Estimated by a model fitted to DFT

When R-3c Fe2O3(01-12) with a Fm-3m NiSi2(110) overlayer is calculated with surrogate r2SCAN+rVV10 (remark: this method failed a lab check: work of separation), the work of separation is 1.34 J m⁻². We ran surrogate r2SCAN+rVV10 on Immm K2PtS2(011) on Fm-3m LiI(110) and found that its work of separation is 0.3 J m⁻². We ran surrogate r2SCAN+rVV10 on I-42d CuGaSe2(110) with a P-4m2 Ga2AsP(100) [zincblende (110)] overlayer and found that its work of separation is 1.56 J m⁻². We ran surrogate r2SCAN+rVV10 on I4/mcm Ba3TiS5(001) with a P4_2/mnm MnO2(110) overlayer and found that its work of separation is 1.42 J m⁻². We ran surrogate r2SCAN+rVV10 on Pna2_1 ZnSiN2(100) with a P4_2/mmc PtS(110) overlayer and found that its work of separation is 1.96 J m⁻². When P4/nmm SrTiN2(001) with a P6_3/mmc Ti3AlC2(0001) overlayer is calculated with surrogate r2SCAN+rVV10 (remark: this method failed a lab check: work of separation), the work of separation is 1.23 J m⁻². We ran surrogate r2SCAN+rVV10 on Pnma Cr3C(010) on P312 SrGeTeO6(11-20) (remark: this method failed a lab check: work of separation) and found that its work of separation is 3.98 J m⁻². We ran surrogate r2SCAN+rVV10 on I4/m Ba2CaWO6(001) on F-43m ScNiBi(100) and found that its work of separation is 1.62 J m⁻². We ran surrogate r2SCAN+rVV10 on Ag(001) deposited on PbF2(111) (remark: this method failed a lab check: a work of adhesion's change between two substrates) and found that its work of separation is 0.58 J m⁻². When Pm-3m TiRu(110) on Im-3m W(100) is calculated with surrogate r2SCAN+rVV10, the work of separation is 5.24 J m⁻². We ran surrogate r2SCAN+rVV10 on C2/c Cu6Sn5(100) on P-4m2 AlInAs2(100) [zincblende (110)] (remark: this method failed a lab check: work of separation) and found that its work of separation is 1.24 J m⁻². We ran surrogate r2SCAN+rVV10 on Pm-3m YbIn(100) with a P4/mbm V3B2(100) overlayer and found that its work of separation is 3.27 J m⁻². When Pna2_1 BiInO3(010) with a R-3m CsICl2(01-12) overlayer is calculated with surrogate r2SCAN+rVV10, the work of separation is 0.49 J m⁻². When P6_3/m Ba4Ta2O9(0001) with a 6H SiC(0001)A overlayer is calculated with surrogate r2SCAN+rVV10, the work of separation is 0.87 J m⁻². We ran surrogate r2SCAN+rVV10 on Pm-3m Ni3Si(110) with a P4_132 Mo3Al2C(110) overlayer and found that its work of separation is 4.92 J m⁻². We ran surrogate r2SCAN+rVV10 on Pnma IrGe(011) on I4/mmm SrGa4(103) and found that its work of separation is 2.03 J m⁻². When Fm-3m Au(100) with an Im-3m Mo(100) overlayer is calculated with surrogate r2SCAN+rVV10, the work of separation is 3.75 J m⁻². When Pnma BaCu2Se2(100) with a Pmmn Cu3Al(021) overlayer is calculated with surrogate r2SCAN+rVV10 (remark: this method failed a lab check: work of separation), the work of separation is 1.99 J m⁻². When Pnna BiTaO4(010) with a C2/m NiPS3(001) overlayer is calculated with surrogate r2SCAN+rVV10, the work of separation is 0.3 J m⁻². When Fd-3m HfW2(100) on Fd-3m HfMo2(100) is calculated with surrogate r2SCAN+rVV10, the work of separation is 7.34 J m⁻². We ran surrogate r2SCAN+rVV10 on P6/mmm NbAu2(10-11) with a P6_422 TaSi2(10-10) overlayer and found that its work of separation is 3.27 J m⁻². We ran surrogate r2SCAN+rVV10 on Fm-3m BaSe(100) with an Im-3m Cr(100) overlayer (remark: this method failed a lab check: work of separation) and found that its work of separation is 0.76 J m⁻². When I4/mmm VNi3(001) on P63/mmc TaS2(0001) is calculated with surrogate r2SCAN+rVV10, the work of separation is 2.41 J m⁻². We ran surrogate r2SCAN+rVV10 on F-43m ScNiBi(110) with an Imm2 Cu2SnTe3(010) overlayer (remark: this method failed a lab check: work of separation) and found that its work of separation is 1.8 J m⁻². We ran surrogate r2SCAN+rVV10 on P-3m1 Sm2O2Se(01-11) with a Pm-3m PbTiO3(100) overlayer and found that its work of separation is 1.43 J m⁻². When F-43m InAs(100) on I4/m Ba2CaWO6(001) is calculated with surrogate r2SCAN+rVV10, the work of separation is 1.26 J m⁻². We ran surrogate r2SCAN+rVV10 on P-3m1 Ag2F(01-11) on Fm-3m TiC(100) and found that its work of separation is 1.78 J m⁻². We ran surrogate r2SCAN+rVV10 on R-3m Pt3Te4(0001) with a P6/mmm CoSn(0001) overlayer and found that its work of separation is 1.54 J m⁻². When P4/mmm FeNi(100) on Fm-3m CaO(100) is calculated with surrogate r2SCAN+rVV10 (remark: this method failed a lab check: work of separation), the work of separation is 1.18 J m⁻². When Ce(001) deposited on ReB2(10−10) is calculated with surrogate r2SCAN+rVV10 (remark: this method has passed no lab check, and failed one on pairs that react), the work of separation is 4.09 J m⁻². We ran surrogate r2SCAN+rVV10 on P-4m2 InGaAs2(100) [zincblende (110)] on Pnma Sb2Se3(100) and found that its work of separation is 0.36 J m⁻². We ran surrogate r2SCAN+rVV10 on P6_3/mmc Na3As(0001) with an Im-3m Ta(110) overlayer (remark: this method failed a lab check: work of separation) and found that its work of separation is 1.17 J m⁻².